In place of calculations or measurements, all entries below give a machine-learned model's estimate of what the named method would yield. Some random noise has been added.

We consider As at a site normally held by O directly beside the Se-on-O substitution in rhombohedral LaAlO3, for which the ML-HSE06 complex binding energy (sum of the two neutral formation energies minus that of the neutral pair) is 1.4 eV.
For the segregation energy (dopant energy at the best interface site minus that inside the semiconductor) for substitutional Ge on the Si site at the interface between VGe2 (CrSi2 type) and Si(110) (remark: an idealized interface), the ML-r2SCAN value is 0.12 eV.
The entry for O substituting for Ge directly beside one Zn atom in place of a host Ge atom in SiGe, ordered as zinc blende (the real alloy is random) records the ML-HSE06 defect binding energy (pair and separate parts all uncharged, positive means bound) as about 1.3 eV.
The ML-HSE06 prediction for the binding energy (separated minus paired, all defects neutral) of interstitial Co with Li substituting for Al as its nearest neighbour in α-Al2O3 is 8.1 eV.
The ML-r2SCAN value of the segregation energy (dopant energy at the best interface site minus that inside the semiconductor) for one As atom in place of a host Si atom where Mo (bcc) meets Si(110) (remark: an idealized interface) is -1.04 eV.
The ML-r2SCAN number for the best-site segregation energy (interface minus semiconductor interior) of an extra B atom between lattice sites at the interface between PtSi and Ge(111) (remark: an idealized interface) is -2.41 eV.
Property: pair binding energy; system: the Pt_Ca substitutional defect and a single Ru interstitial on neighbouring sites in CaF2 (remark: all defects neutral); ML-HSE06 value: about 2.8 eV.
Entry for the complex formed when the Zr interstitial joins the Te2V cluster in Ge: ML-HSE06 neutral-interstitial binding energy = 2.25 eV.
Using ML-r2SCAN, we find that the interfacial work of separation for the interface between Ru(0001) and Sr-ended SrSnO3(010) (orthorhombic perovskite structure) containing 13.3 atoms/nm² of H (remark: not checked against measurements) is about 0.7 J/m².
Here the energy of segregation (dopant at the optimal interface site minus dopant in the semiconductor) for In occupying one Si site at the interface between amorphous In0.9P0.1O1.6 and Si(001) (remark: an idealized interface; a learned potential made the glass) is given by ML-r2SCAN as -0.1 eV.
The predicted neutral binding energy (referenced to the two isolated neutral defects, positive if pairing is favoured) for the first-neighbour pair formed by the Sb_S substitutional defect and the Al_i defect in ZnS (F-43m), using ML-HSE06, is 4.2 eV.
